Every entry in this file is a machine-learned estimate of what the listed functional would return, not a calculated or measured result. Some random noise has been added.

When the Mn_Ge–Cr_i complex in Ge (germanium) is treated with surrogate HSE, the pairing energy (energy released on pairing) for neutral pair from neutral constituents is about 3.03 eV.
The entry for a single Fe interstitial sitting between the Ta0.8B0.2O2.3 film and the Si3Ge (001) surface (remark: an idealized interface; a learned potential made the glass) records the surrogate r²SCAN segregation energy (minimum dopant energy over interface sites minus its energy within the semiconductor) as 0.0 eV.
The predicted segregation energy (energy change on moving the dopant from inside the semiconductor to its most stable interface site) for an interstitial Nb atom where NiGa meets SiGe (110) (remark: an idealized interface), using surrogate r²SCAN, is -2.0 eV.
Surrogate HSE predicts the association energy (> 0 is attractive) for neutral pair from neutral constituents for Ni_i–Cu_i in 2H-moly disulfide to be about 0.46 eV.
When interstitial vanadium where Hf meets Si (110) (remark: an idealized interface) is treated with surrogate r²SCAN, the interfacial segregation energy is -2.6 eV.
Turning to the Mn-Ru pair (Mn_i–Ru_i) in hafnon (hafnium silicate), the surrogate HSE binding energy (positive if they attract) (between neutral defects) amounts to 0.4 eV.
In the case of a nearest-neighbor S_Si–Pt_i pair in zinc-blende Si0.5Ge0.5 (atomically ordered alloy), the binding energy (positive if they attract) (between neutral defects) from surrogate HSE is about 1.3 eV.
Turning to a Sc-on-Si substitution next to an interstitial Au atom in zinc-blende Si0.5Ge0.5 (ordered mixed crystal), the surrogate HSE binding energy Eb (neutral defects, isolated defects minus complex) amounts to 2.3 eV.
At the surrogate r²SCAN level, the energy of segregation (dopant at the optimal interface site minus dopant in the semiconductor) for Se occupying one Si site in the interfacial region of HfO1.22N0.52/SiGe (001) (remark: an idealized interface; a learned potential made the glass) is -1.70 eV.
For a pair made of the Cl interstitial and a Se substitutional (Cl_i–Se_Si) in diamond cubic silicon (Fd-3m), the association energy (neutral defects, positive means attraction) expected from surrogate HSE is 1.5 eV.
Within the surrogate r²SCAN approximation, the segregation energy (best interface site versus semiconductor bulk, negative values favour pile-up) for Zn at an interstitial site at the buried interface of IrGe (MnP type)-covered Si (111) (remark: an idealized interface) takes the value -2.42 eV.
The relaxed separation energy per unit area obtained with surrogate r²SCAN for a layer of NiAl (110) on a substrate of Si-terminated FeSi-type CoSi (111) with O at 3/4 monolayer coverage sandwiched between them (remark: not checked against measurements) is 0.8 J/m^2.
This section concerns one Li atom in an interstitial position at the buried interface of ZrGe-covered Si (111) (remark: an idealized interface), whose bulk-to-interface segregation energy in surrogate r²SCAN is -0.3 eV.
If you need the energy of segregation (dopant at the optimal interface site minus dopant in the semiconductor) for ZrGe2 on SiGe (001) with C at an interstitial site at the interface (remark: an idealized interface), surrogate r²SCAN gives about -1.9 eV.
Question: For the La/Si (001) interface with the Cr interstitial (remark: an idealized interface), what is the segregation energy in surrogate r²SCAN? Answer: -2.1 eV.
